Estimates from a network trained on simulations for materials that may not exist:

compound & method & unrelaxed separation energy per unit area [J/m²] \\
\hline
monolayer PtS2 on Y(0001) & ML-r2SCAN+rVV10 & 4.60 \\
monolayer MoSe2 on NiSi2(110) & ML-r2SCAN+rVV10 & 0.37 \\
monolayer ZrSe2 on a PtTe electrode & ML-r2SCAN+rVV10 & 0.30 \\
monolayer PtTe2 on a TaSe2 electrode & ML-r2SCAN+rVV10 & 0.34 \\
monolayer BiOI on a CoSi2(110) electrode & ML-r2SCAN+rVV10 & 0.32 \\
monolayer BiOI on a VN(100) electrode & ML-r2SCAN+rVV10 & 0.39 \\
monolayer Sb2Te3 on PtTe & ML-r2SCAN+rVV10 & 0.34 \\
monolayer BiOCl on a W(110) electrode & ML-r2SCAN+rVV10 & 0.63 \\
monolayer SnSe on CoSi2(111) & ML-r2SCAN+rVV10 & 0.94 \\
monolayer SnS2 on TiS2 & ML-r2SCAN+rVV10 & 0.23 \\
monolayer WS2 on an Y(10-10) electrode & ML-r2SCAN+rVV10 & 1.78 \\
monolayer phosphorene on Ni(111) & ML-r2SCAN+rVV10 & 3.15 \\
monolayer MoSi2N4 on Ru(11-20) & ML-r2SCAN+rVV10 & 0.86 \\
monolayer PtTe2 on a VS2 electrode & ML-r2SCAN+rVV10 & 0.34 \\
monolayer ZrS3 on a Sn(100) electrode & ML-r2SCAN+rVV10 & 0.36 \\
monolayer ZrNCl on a NiSi2(110) electrode & ML-r2SCAN+rVV10 & 0.28 \\